Predictions of a model fitted to DFT for real and hypothetical materials (not first-principles results):

[ML-r²SCAN] LuAl7Te16O44 (P1): formation energy from the elements = -1.74 eV per atom
[ML-r2SCAN+rVV10] Bi14Te11Pt11 (Imm2): formation energy from the elements = -0.31 eV per atom
[ML-r²SCAN] Nb3Cu3GeO10 (R3m): formation energy from the elements = -1.97 eV per atom
[ML-r2SCAN+U] NaMn3V4O12 (Im-3): formation energy from the elements = -2.35 eV per atom
[ML-r²SCAN] RhNbO4 (Pbcn): formation energy from the elements = -2.09 eV per atom
[ML-r²SCAN] Al16In3GaRh4 (Imma): formation energy from the elements = -0.38 eV per atom
[ML-r2SCAN0] AgOs(PO4)2 (C2/m): formation energy from the elements = -1.75 eV per atom
[ML-rev-vdW-DF2] Cu5Si2 (R-3m): formation energy from the elements = -0.04 eV per atom
[ML-r²SCAN] Ta2Zr3 (I4/mmm): formation energy from the elements = 0.10 eV per atom
[ML-r²SCAN] Sc2B4O9 (C2): formation energy from the elements = -2.96 eV per atom
[ML-r2SCAN+rVV10] ZnBe2Se3 (I-4m2): formation energy from the elements = -0.88 eV per atom
[ML-r²SCAN] ZnCd7Sn16Br8F40 (P4/nmm): formation energy from the elements = -2.18 eV per atom